Q: What does ML-r²SCAN+U give for ZnMnF4 (space group C2/c) (at T = 300 K)?
A: The lattice thermal conductivity κl in the absence of isotopic disorder is 3.00 W/m-K.

Q: What does ML-r²SCAN+U give for Ba3CuHf2O8 (space group R-3m) (at 300 K)?
A: The lattice thermal conductivity κl in the absence of isotopic disorder is 2.16 W/m-K.

Q: What does ML-r2SCAN meta-GGA give for CaZn2P2 (space group P-3m1) (temperature: 300)?
A: The isotope-pure κph at T = 300 K, averaged over directions (BTE, r2SCAN) is 7.2 W/m-K.

Task: estimate the ML-r2SCAN meta-GGA result for Ca2InNbO6 (space group P21/c) (at 300 K).
Answer: lattice thermal conductivity κl in the absence of isotopic disorder 4.5 W/m-K

Task: estimate the ML-r2SCAN meta-GGA result for FrCu3O2 (space group P-3m1) (temperature: 300).
Answer: isotope-pure κph at T = 300 K, averaged over directions (BTE, r2SCAN) 1.29 W/m-K

Q: What does ML-r2SCAN meta-GGA give for YAlCdBiTe2As (space group Pm)?
A: The isotope-pure κph at T = 300 K, averaged over directions (BTE, r2SCAN) is 1.65 W/m-K.

Task: estimate the ML-r2SCAN meta-GGA result for LiZnGaGeP2O2 (space group P-42_1m) (temperature: 300).
Answer: isotope-pure κph at T = 300 K, averaged over directions (BTE, r2SCAN) 17.5 W/m-K

Task: estimate the ML-r²SCAN+rVV10 result for Ti2FeNiSb2 (space group I-42d).
Answer: isotope-pure κph at T = 300 K, averaged over directions (BTE, r2SCAN) 17.4 W/m-K

Q: What does ML-r²SCAN+rVV10 give for Cs16LaSc7Sb16 (space group P2_1/c) (temperature: 300)?
A: The isotope-pure κph at T = 300 K, averaged over directions (BTE, r2SCAN) is 0.317 W/m-K.

Task: estimate the ML-r2SCAN meta-GGA result for Bi4P2O11 (space group P-1) (at T = 300 K).
Answer: lattice thermal conductivity κl in the absence of isotopic disorder 1.07 W/m-K

Q: What does ML-r²SCAN+rVV10 give for ZrRuOsSn (space group F-43m) (temperature: 300)?
A: The isotope-pure κph at T = 300 K, averaged over directions (BTE, r2SCAN) is 24.2 W/m-K.

Q: What does ML-r2SCAN meta-GGA give for Ba2YNbO6 (space group C2/m) (at 300 K)?
A: The lattice thermal conductivity κl in the absence of isotopic disorder is 1.91 W/m-K.